# Values estimated by a neural network for materials that may not exist (not first-principles results)

Formula; Space group; Case; Theory; Remark; Result
HfNiPtZn; P-62m; -; ML-r²SCAN; -; bulk elastic modulus 179 GPa
β-Al1.25In0.25Ga0.5O3/β-AlIn0.5Ga0.5O3 on β-Al0.5Ga1.5O3(010); -; -; an ML model of a dielectric-dependent hybrid + spin-orbit coupling; this method failed a lab check; conduction band step from β-Al₁.₂₅In₀.₂₅Ga₀.₅O₃ to β-AlIn₀.₅Ga₀.₅O₃ -0.78 eV
amorphous SiO₂/HfO₂ gate stack with 75% Po–25% Ag oxide dipole layer; -; -; ML-r²SCAN; "a learned potential made the glass; this method failed a lab check; the HfO2 is largely crystalline"; gate threshold voltage shift -0.879 V
alpha-Cr; -; isolated Sb impurity; ML-r²SCAN; -; E_sol relative to the pure solute element 1.21 eV
Lu4Rh7Ge6; Im-3m; -; ML-r²SCAN; -; ħω_p 2.81 eV
Ta host with Ni solute at T = 800 K; -; -; ML-r²SCAN; -; free energy of grain boundary segregation -1.30 eV
junction between β-In₀.₅Ga₁.₅O₃ and β-Al₀.₇₅Ga₁.₂₅O₃, (001) orientation, at the in-plane lattice constant of β-Al₀.₅Ga₁.₅O₃; -; -; an ML model of a dielectric-dependent hybrid + spin-orbit coupling; this method failed a lab check; valence band step from β-Al₀.₇₅Ga₁.₂₅O₃ to β-In₀.₅Ga₁.₅O₃ 0.24 eV
Rh₃Mg₃Ni₂; P-62m; -; ML-r²SCAN; -; shear modulus G 57 GPa
Y2Pd3AuAl4; P-4m2; -; ML-r²SCAN; -; heat of formation -0.86 eV per atom
Y3Mg3ZnAl2; P-62m; (11-20) surface; ML-r²SCAN; -; WF 3.25 eV
Y11Bi3Te4S3; C2/m; -; ML-r²SCAN+rVV10; -; bulk elastic modulus 70 GPa
junction between β-Al₀.₅In₀.₂₅Ga₁.₂₅O₃ and β-AlIn₀.₂₅Ga₀.₇₅O₃, (−201) orientation, at the in-plane lattice constant of β-Al₀.₂₅In₀.₂₅Ga₁.₅O₃; -; -; an ML model of a dielectric-dependent hybrid + spin-orbit coupling; this method failed a lab check; conduction band step from β-Al₀.₅In₀.₂₅Ga₁.₂₅O₃ to β-AlIn₀.₂₅Ga₀.₇₅O₃ 0.34 eV